Wherever a method is named below, the value is a machine-learned estimate of what it would give, not a calculation or measurement. Some random noise has been added.

Note on the 1NN complex of an extra Nb atom on the monolayer with Te substituting for Se in monolayer molybdenum diselenide: defect binding energy (pair and separate parts all uncharged, positive means bound) with ML-estimated HSE06 is 0.27 eV.
Applied to the Ti-C pair (Ti$_{\mathrm{B}}$–C$_{\mathrm{N}}$) in BN (F-43m), ML-estimated HSE06 gives the complex binding energy for neutral defects (positive means attraction) as about 3.99 eV.
For the binding energy (neutral defects, positive means attraction) for the B–C complex (B(i)–C(N)) in wurtzite gallium mononitride, the ML-estimated HSE06 value is about 3.90 eV.
Here the association energy for neutral defects (energy cost of separating the pair) for a defect pair of an interstitial manganese atom and indium-site tungsten in bixbyite indium sesquioxide (Ia3̄) is given by ML-estimated HSE06 as 0.2 eV.
